Task: estimate the ML-RPBE result for the (100) surface of PtSiSb2 (space group P21/c).
Answer: DFT (RPBE) adsorption energy for S* -0.10 eV

Q: What does ML-DFT (r2SCAN) give for the (0001) surface of YVFeSi3Ge3 (space group R32)?
A: The HCOO adsorption energy (r2SCAN) is -2.35 eV.

Q: What does an ML model of the study of adsorption in HSE06+D4 (starting from r²SCAN+rVV10's structures) give for a (001) slab of scheelite HfGeO₄?
A: The HSE06-D4 E_ad of H is 0.66 eV.

Task: estimate the ML model of the study of adsorption in HSE06 (starting from r²SCAN's structures) result for the (010) surface of La2NiTiO6 (space group P21/c).
Answer: ΔE_H* (HSE06) -0.34 eV

Task: estimate the ML model of the study of adsorption in HSE06 (starting from r²SCAN's structures) result for the (210) surface of SrTe3O8 (space group P42/m).
Answer: ΔE_ads(H₂O) at the HSE06 level -0.88 eV

Task: estimate the ML model of the study of adsorption in HSE06 (starting from r²SCAN's structures) result for the (001) surface of Rh6Zn2Te (space group P4/mmm).
Answer: ΔE_ads(OH) at the HSE06 level 0.96 eV

Task: estimate the ML model of the study of adsorption in HSE06+D4 (starting from r²SCAN's structures) result for a (201) slab of monoclinic aluminum chromium vanadium oxide (Al₂CrV₃O₁₂) (space group C2/m, no. 12).
Answer: HSE06-D4 E_ad of H -1.38 eV

Task: estimate the ML model of the study of adsorption in HSE06+D4 (starting from r²SCAN's structures) result for the (01-12) surface of Bi2S3 (space group R-3c).
Answer: HSE06-D4 adsorption energy of CO -0.22 eV

Q: What does an ML model of the study of adsorption in HSE06+D4 (starting from r²SCAN's structures) give for a (110) slab of tetragonal ordered ZnTe₀.₈₇₅Se₀.₁₂₅ (space group P4̄2m, no. 111)?
A: The HSE06-D4 E_ad of H is 1.55 eV.

Q: What does ML-DFT (r2SCAN) give for a (022̄1) slab of rhombohedral Mn-Ag-W compound MnAg₄W₃ (space group R3̄m, no. 166)?
A: The H₂O adsorption energy (r2SCAN) is -0.65 eV.

Task: estimate the ML model of the study of adsorption in HSE06 (starting from r²SCAN's structures) result for a (001) slab of tetragonal calcium manganese oxide (Ca₃MnO₄) (space group I4/mmm, no. 139).
Answer: ΔE_ads(H₂O) at the HSE06 level -0.54 eV

Q: What does ML-RPBE give for a (0001) slab of hexagonal lanthanum magnesium nickel boride (LaMgNi₃B) (space group P6/mmm, no. 191)?
A: The DFT (RPBE) adsorption energy for H* is -0.62 eV.